ZnSnAsP (I212121), Al on Zn's site, in the growth that favours it most
functional: ML-r2SCAN with HSE06 band edges
remark: further charges may be stable
formation energy at the VBM for charge state 0: 0.79 eV

Zn3Sr2As2O2 (I4/mmm), Zn vacancy, at the allowed chemical potentials that minimize its formation energy
functional: ML-r2SCAN with HSE06 band edges
remark: further charges may be stable
formation energy at the VBM for charge state 0: 1.57 eV

In2GeTe (I-42d), antisite Ge on the In sublattice, at the allowed chemical potentials that minimize its formation energy
functional: ML-r2SCAN+rVV10 with HSE06 band edges
remark: further charges may be stable
formation energy at the VBM for charge state 0: 0.96 eV

Ca2Bi2Se5 (P-3m1), La on Ca's site, in the growth that favours it most
functional: ML-r2SCAN+rVV10 with HSE06 band edges
remark: further charges may be stable
formation energy at the VBM for charge state 0: 0.93 eV

Zn2CaSb2 (P-3m1), C atom occupying a Sb lattice site, at the allowed chemical potentials that minimize its formation energy
functional: ML-r2SCAN+rVV10 with HSE06 band edges
remark: further charges may be stable
formation energy at the VBM for charge state 0: 2.69 eV

AgTlTe (Pnma), Pb atom occupying a Tl lattice site, at the allowed chemical potentials that minimize its formation energy
functional: ML-r2SCAN+rVV10 with HSE06 band edges
remark: further charges may be stable
formation energy at the VBM for charge state 0: 1.16 eV

Ba5Sb4O15 (P-3m1), Ba self-interstitial, at the allowed chemical potentials that minimize its formation energy
functional: ML-r2SCAN with HSE06 band edges
remark: further charges may be stable
formation energy at the VBM for charge state 0: 6.90 eV

NbYO4 (C2/c), Ti atom occupying a Nb lattice site, at the allowed chemical potentials that minimize its formation energy
functional: ML-r2SCAN with HSE06 band edges
remark: further charges may be stable
formation energy at the VBM for charge state 0: 1.13 eV

Ga4ZnAs4S (R3m), Cr atom occupying a Ga lattice site, at the allowed chemical potentials that minimize its formation energy
functional: ML-r2SCAN with HSE06 band edges
remark: further charges may be stable
formation energy at the VBM for charge state 0: 1.26 eV

BiIr2Zr2As (Pm), Fe atom occupying a Bi lattice site, at the allowed chemical potentials that minimize its formation energy
functional: ML-r2SCAN with HSE06 band edges
remark: further charges may be stable
formation energy at the VBM for charge state 0: 2.86 eV

Sc6WO12 (R-3), N on O's site, in the growth that favours it most
functional: ML-r2SCAN with HSE06 band edges
remark: further charges may be stable
formation energy at the VBM for charge state 0: 2.86 eV

Zn2HgTe3 (Fdd2), Zn self-interstitial, at the allowed chemical potentials that minimize its formation energy
functional: ML-r2SCAN with HSE06 band edges
remark: further charges may be stable
formation energy at the VBM for charge state 0: 2.29 eV